Estimated by a model fitted to DFT

Calculations on Ag on Hf's site next to C on O's site in monoclinic HfO2 (P21/c) with ML-estimated HSE06 hybrid DFT (remark: shallow levels aren't counted) yield a triple acceptor level (2−/3−) above E_v of 4.02 eV.
With ML-estimated HSE06 hybrid DFT, we obtain for a Mn-vacancy complex in C (Fd-3m) (remark: shallow levels aren't counted) a donor level (+/0) above E_v of 1.57 eV.
With ML-estimated HSE06 hybrid DFT, we obtain for a complex of Si on the Al site and interstitial Ni in wurtzite AlN (P6₃mc) (remark: shallow levels aren't counted) an acceptor level (0/−) above E_v of 5.2 eV.
Calculations on Fe on Al's site next to I on O's site in alpha-Al2O3 (R-3c) with ML-HSE06 hybrid DFT (remark: shallow levels aren't counted) yield a double acceptor level (−/2−) above E_v of 7.74 eV.